the junction between KₓNa₁₋ₓNbO₃ (x = 0.5) and NaₓAg₁₋ₓTaO₃ (x = 0.5), pseudomorphic on Sr₀.₅Ca₀.₅HfO₃(001) was studied in an ML model of a dielectric-dependent hybrid with spin–orbit coupling (remark: this method failed a lab check), where its electron barrier from the first layer into the second equals 0.8 eV.

The (0 0 1) surface plane of strontium bismuth nitride (Sr₄Bi₂N) (space group I4/mmm, tetragonal) was studied in ML-r2SCAN+rVV10, where its work function equals 3.5 eV.

Within ML-r2SCAN and PBEsol+U, MgGaC2S5 (space group Pm) is found to have a static dielectric constant of 8.

Fd-3m Co3O4(110) on F-43m BP(110) was studied in ML-r2SCAN+rVV10 with HSE06 band edges, where its valence offset (film less substrate) equals -1.3 eV.

Within an ML model of an optimally tuned hybrid with spin-orbit coupling, Mg₁₀AgSb₃P₁₄ (space group P4₃2₁2, tetragonal) is found to have an estimated band gap of 1.8 eV.

Within ML-DFT-r2SCAN, the (1 1 0) surface plane of strontium platinum titanium oxide (Sr₄PtTi₂O₁₀) (space group I-43m, cubic) (from the bulk band edges) is found to have an ionization energy of 4.8 eV.

amorphous SiO2/HfO2 with an oxide layer of 75% Mo and 25% P was studied in ML-DFT-r2SCAN (remark: a learned potential made the glass; this method failed a lab check; the HfO2 is largely crystalline), where its threshold shift equals -0.29 V.

Within ML-DFT-r2SCAN, the Hf-Ga-Ir-Os compound Hf₂₇Ga₃₇Ir₇Os₇ (space group Cc, monoclinic) is found to have a formation energy of -0.6 eV per atom.

Within an ML model of a dielectric-dependent hybrid with spin–orbit coupling, the junction between SrZrₓTi₁₋ₓO₃ (x = 0.5) and PbZrO₃, pseudomorphic on BiInO₃(001) (remark: this method failed a lab check) is found to have a hole barrier from the first layer into the second of -0.9 eV.

Within ML-DFT-r2SCAN, the (2 1 0) surface plane of Zr-Ir-In compound Zr₄Ir₅In₄ (space group P-43m, cubic) is found to have a surface energy of 1.6 J/m².

Within ML-DFT-r2SCAN, amorphous Ga57Mg31Y12 oxide (remark: a learned potential made the glass) is found to have an estimated gap with tail states of 3.4 eV.

Within ML-r2SCAN+rVV10, potassium iron antimonide (K₂FeSb₂) (space group Cmcm, orthorhombic) is found to have a hole mass of 1.6 m_e.

Within ML-DFT-r2SCAN, Sn at infinite dilution in fcc silver is found to have a heat of solution from its element of 0.0 eV.

NaIO₃ (sodium iodate) (space group R3c, rhombohedral) was studied in ML-r2SCANh, where its formation energy equals -0.9 eV per atom.

magnesium gallium germanide (Mg₃Ga₄Ge₂) (space group C2/m, monoclinic) was studied in ML-DFT-r2SCAN, where its shear modulus equals 18 GPa.

Within ML-DFT-r2SCAN, rubidium copper zirconium sulfide (Rb₂Cu₂ZrS₄) (space group P4₂/mcm, tetragonal) is found to have an electronic permittivity by r2SCAN of 4.7.

Within ML-HSE06 on a learned potential's paths, Ge migration by the vacancy mechanism in GeSb4Te7 (space group P-3m1) (charge: 2, path: the easiest) is found to have a migration barrier of 1.6 eV.

Within ML-DFT-r2SCAN, amorphous Al69Y18La13 oxynitride with 7% N (remark: a learned potential made the glass) is found to have a static dielectric constant of 13.

Within ML-HSE06 on a learned potential's paths, V_Na migration in Na₃SbO₄ (sodium orthoantimonate) (space group I-43m, cubic) (ion charge: 1, path: the easiest) is found to have a migration barrier of 0.3 eV.

NaSr₃SbC₃O₁₂ (space group P-1, triclinic) was studied in ML-DFT-r2SCAN (remark: without LO-TO splitting), where its highest zone-center phonon equals 1486 cm⁻¹.

A Biᵢ center in bismuth titanium oxide (Bi₂TiO₅) (space group I-42m, tetragonal) (in the growth that favours it most) was studied in ML-r2SCAN with HSE06 band edges (remark: further charges may be stable), where its formation energy with Fermi level in mid gap equals 1.6 eV.

V₂CAs₂ (space group P3₁, trigonal) was studied in ML-r2SCAN+rVV10, where its shear modulus equals 58 GPa.

Within ML-DFT-HSE06, RaCuSi₄O₁₀ (space group P4/ncc, tetragonal) is found to have an electronic permittivity of 2.6.

thallium lead selenide (Tl₄PbSe₃) (space group I-42d, tetragonal) was studied in ML-r2SCAN+rVV10, where its estimated band gap equals 0.5 eV.